Machine-learning estimates for real and hypothetical materials (not simulated directly):

formula	space group	functional	plasma frequency [eV]
Ca7Zr3Ga7Cu6Sn13	P4/m	ML-r2SCAN	2.95
LaZnGeH	C2/m	ML-r2SCAN	1.09
Ag1 Ir2 Sn4	Amm2, no. 38	ML-r2SCAN	4.16
Ho12Zn11Ge33	Pmm2	ML-r2SCAN	3.12